Estimated by a model fitted to DFT

crystal & theory & remark & work of separation [J/m²] \\
\hline
TiN(100) (Fm-3m)/ErMg(100) (Pm-3m) & ML-estimated r2SCAN+rVV10 & - & 2.03 \\
ScSi(010) (Cmcm)/La(0001) (P6$_{3}$/mmc) & ML-estimated r2SCAN+rVV10 & - & 1.88 \\
YCuO$_{2}$(11-20) (P6$_{3}$/mmc)/PrN(100) (Fm-3m) & ML-estimated r2SCAN+rVV10 & - & 0.96 \\
P4/mbm Ta3B2(110) on Pnnm CaBr2(110) & ML-estimated r2SCAN+rVV10 & this method failed a lab check: work of separation & 0.64 \\
Cmcm LaRh(010) on Pm-3m MgAg(111) & ML-estimated r2SCAN+rVV10 & - & 1.74 \\
Gd$_{2}$BiO$_{2}$(101) (I4/mmm)/MgAl$_{2}$C$_{2}$(0001) (P-3m1) & ML-estimated r2SCAN+rVV10 & this method failed a lab check: work of separation & 0.97 \\
Fe(110) (Im-3m)/CaSnO$_{3}$(10-14) (R-3) & ML-estimated r2SCAN+rVV10 & this method failed a lab check: work of separation & 2.02 \\
CdZnTe$_{2}$(100) (P-4m2) [zincblende (110)]/HgCdTe$_{2}$(100) (P-4m2) [zincblende (110)] & ML-estimated r2SCAN+rVV10 & - & 0.78 \\
Sc$_{5}$Ge$_{3}$(0001) (P6$_{3}$/mcm)/Pm(0001) (P6$_{3}$/mmc) & ML-estimated r2SCAN+rVV10 & - & 2.36 \\
Fm-3m NbC(100) on Fm-3m Ag(111) & ML-estimated r2SCAN+rVV10 & - & 1.69 \\
MoB$_{2}$(10-14) (R-3m)/AgBr(100) (Fm-3m) & ML-estimated r2SCAN+rVV10 & this method failed a lab check: work of separation & 1.15 \\
CrB(010) (Cmcm)/BaTiO$_{3}$(010) (Amm2) & ML-estimated r2SCAN+rVV10 & this method failed a lab check: work of separation & 1.57 \\
CdTe(100) (F-43m)/RuSb$_{2}$(110) (Pnnm) & ML-estimated r2SCAN+rVV10 & - & 0.52 \\
I4/mmm SrGa4(103) on P63/mmc Ru(0001) & ML-estimated r2SCAN+rVV10 & - & 2.95 \\
Pm-3m TbMg(110) on Fm-3m ScS(100) & ML-estimated r2SCAN+rVV10 & - & 1.5 \\
FeB(210) (Pnma)/KMgF$_{3}$(100) (Pm-3m) & ML-estimated r2SCAN+rVV10 & this method failed a lab check: work of separation & 0.65 \\
Pm-3m LaPb3(110) on P4/nmm BaZrN2(001) & ML-estimated r2SCAN+rVV10 & this method failed a lab check: work of separation & 0.76 \\
Pbcn FeAl3Si2(001) on I-42m Cu2HgSiTe4(001) & ML-estimated r2SCAN+rVV10 & this method failed a lab check: work of separation & 1.54 \\
TiRe(110) (Pm-3m)/Co$_{2}$Al$_{9}$(101) (P2$_{1}$/c) & ML-estimated r2SCAN+rVV10 & - & 4.29 \\
AlN(0001)A (P6$_{3}$mc)/KCuO$_{2}$(110) (Cmcm) & ML-estimated r2SCAN+rVV10 & - & 1.47 \\
Fm-3m Al(100) on P63/mcm Ti5Si3(10-10) & ML-estimated r2SCAN+rVV10 & - & 3.49 \\
Na$_{2}$HgO$_{2}$(001) (I4/mmm)/MnF$_{2}$(110) (P4$_{2}$/mnm) & ML-estimated r2SCAN+rVV10 & - & 0.6 \\
Pd$_{3}$B(001) (Pnma)/SrBi$_{2}$O$_{4}$(100) (C2/m) & ML-estimated r2SCAN+rVV10 & this method failed a lab check: work of separation & 0.72 \\
NiS(11-20) (R3m)/Ti$_{2}$GaN(10-10) (P6$_{3}$/mmc) & ML-estimated r2SCAN+rVV10 & - & 1.73 \\
Ni(001)/TiSi$_{2}$(010) (C49 structure) interface & ML-estimated r2SCAN+rVV10 & this method has passed no lab check, and failed one on pairs that react & 4.34 \\
P6/mmm NdGa2(10-12) on Fd-3m ZnGa2O4(100) & ML-estimated r2SCAN+rVV10 & this method failed a lab check: work of separation & 2.99 \\
In(001) (I4/mmm)/AgScO$_{2}$(0001) (R-3m) & ML-estimated r2SCAN+rVV10 & this method failed a lab check: work of separation & 2.32 \\
Sr$_{2}$TiO$_{4}$(001) (I4/mmm)/Cu$_{2}$S(100) (P4$_{3}$2$_{1}$2) & ML-estimated r2SCAN+rVV10 & - & 0.55 \\
Pm-3m Cu3Au(111) on Fm-3m PtIn2(111) & ML-estimated r2SCAN+rVV10 & - & 1.95 \\
P4/mmm CoPt(101) on R-3m B6O(0001) & ML-estimated r2SCAN+rVV10 & this method failed a lab check: work of separation & 3.72 \\
Ag$_{3}$PSe$_{4}$(010) (Pmn2$_{1}$)/RbErS$_{2}$(0001) (R-3m) & ML-estimated r2SCAN+rVV10 & - & 0.35 \\
TiAl(001) (P4/mmm)/CaF$_{2}$(111) (Fm-3m) & ML-estimated r2SCAN+rVV10 & this method failed a lab check: work of separation & 0.7 \\